# Machine-learning estimates for known or invented materials (not calculations)

Compound	Theory	γ_int [J/m²]
interface between TiSi and diamond (110)	ML-r²SCAN	3.41
interface between IrGa and SiGe (001)	ML-r²SCAN	0.24
YSb on BeTe(001)	ML-r²SCAN	0.04
interface between TaSn2 and InP (110)	ML-r²SCAN	0.82
interface between HfRu and AlGaSb2 (110)	ML-r²SCAN	0.84
interface between NbSn2 and 3C-SiC (001)	ML-r²SCAN	2.12
PtSn on AlN(10-10)	ML-r²SCAN	2.30
interface between Ta5Si3 and AlGaN2 (10-10)	ML-r²SCAN	2.07
ErPt2 on AlAs(001)	ML-r²SCAN	0.44
interface between TiCu and GaSb (110)	ML-r²SCAN	0.16
Pd2Ge on GaP(001)	ML-r²SCAN	1.02
TiAl on CdSe(10-10)	ML-r²SCAN	0.18
NbSn2 on Si(111)	ML-r²SCAN	0.92
MgCu2 on BeTe(001)	ML-r²SCAN	0.31
interface between NbC and ZnO (0001)	ML-r²SCAN	-1.58
interface between LaPd5 and diamond (001)	ML-r²SCAN	4.08
interface between Au5Sn and Ga2AsSb (001)	ML-r²SCAN	0.20
interface between HfGa2 and AlN (0001)	ML-r²SCAN	2.04
interface between Hf2Ni and AlAs (001)	ML-r²SCAN	0.32
interface between RuZn3 and β-Ga2O3 (001)	ML-r²SCAN	1.25
interface between Y5Si3 and CdZnTe2 (001)	ML-r²SCAN	-0.76
interface between MoAl5 and AlSb (110)	ML-r²SCAN	1.26
interface between Rh2Si and ZnTe (110)	ML-r²SCAN	1.18
interface between Hf2Au and 6H-SiC (000-1)	ML-r²SCAN	1.38
FePt3 on ZnO(000-1)	ML-r²SCAN	1.73
interface between Zr and H-terminated diamond (111)	ML-r²SCAN	0.76
interface between InBi and AlGaN2 (0001)	ML-r²SCAN	1.36
Sc5Si3 on AlSb(001)	ML-r²SCAN	0.33
interface between MgEr and GaN (000-1)	ML-r²SCAN	-1.38
interface between Ag and 4H-SiC (000-1)	ML-r²SCAN	2.08
interface between Ru2B3 and diamond (001)	ML-r²SCAN	3.94
interface between TaPd3 and Ge (001)	ML-r²SCAN	0.42